Output of a DFT surrogate:

Calculations on amorphous HfAlTiOx (Hf:Al:Ti = 58:24:18) with ML-r2SCAN with HSE06's shift (remark: a learned potential made the glass; this method failed a lab check) yield an estimated Tauc gap energy E_T of 4.31 eV.
With ML-r2SCAN meta-GGA, we obtain for tetragonal strontium tin oxide Sr₄Sn₃O₁₀ (I4/mmm) (remark: without LO-TO splitting) a highest-frequency Γ mode without LO–TO splitting of 765 cm-1.
With ML-RPBE, we obtain for the (001) surface of NaNiO2 (C2/c) a ΔE_O (RPBE) of 2.64 eV.
With ML-r2SCAN meta-GGA, we obtain for the (10-11) hexagonal lithium calcium arsenide LiCaAs surface (P6₃/mmc) (from the bulk band edges) a VBM depth below vacuum of 2.72 eV.
With ML-r2SCAN+rVV10, we obtain for Zr(0001) on Sc2O3(110) (bixbyite structure) (remark: this method failed a lab check) an ideal work of separation of 1.87 J m⁻².
Calculations on the junction between Cd₀.₉₃₇₅Zn₀.₀₆₂₅Te and Hg₀.₃₁₂₅Mg₀.₆₈₇₅Se₀.₃₁₂₅Te₀.₆₈₇₅, pseudomorphic on Zn₀.₁₈₇₅Cd₀.₈₁₂₅Te(001) with ML-HSE06 with spin–orbit coupling (remark: this method failed a lab check) yield an electron barrier from Zn₀.₀₆₂₅Cd₀.₉₃₇₅Te into Hg₀.₃₁₂₅Mg₀.₆₈₇₅Se₀.₃₁₂₅Te₀.₆₈₇₅ of -0.11 eV.
Calculations on monolayer PdSe2 on Sb(01-12) with ML-r2SCAN+rVV10 with HSE06 band edges (remark: this method failed a lab check) yield an n-type Schottky barrier of 0.74 eV.
Calculations on KZnBr3 (Cmc21) with ML-HSE06 hybrid DFT yield an estimated band gap of 4.80 eV.